- SnTcAlF9 (space group C2/c, monoclinic): ML-r²SCAN hole density-of-states effective mass 11 m0
- Pt2SnMg2Ca2O10 (space group Imm2, orthorhombic): ML-r²SCAN hole density-of-states effective mass 3.5 m0
- Ba2FrIO6 (space group R3, rhombohedral): ML-r²SCAN hole density-of-states effective mass 13 m0
- C6H6Br2CuN4 (space group P21, monoclinic): ML-r²SCAN+rVV10 hole density-of-states effective mass 7 m0
- Hg2Cr2Np2Na2Se9 (space group I-4m2, tetragonal): ML-r²SCAN+rVV10 hole density-of-states effective mass 2.5 m0
- Rb2PW2AuS12 (space group P-1, triclinic): ML-r²SCAN+rVV10 hole density-of-states effective mass 5 m0
- PdNbZrF12 (space group P1, triclinic): ML-r²SCAN+U+rVV10 hole density-of-states effective mass 11 m0
- ScBa3CO6 (space group R-3c, rhombohedral): ML-r²SCAN hole density-of-states effective mass 9 m0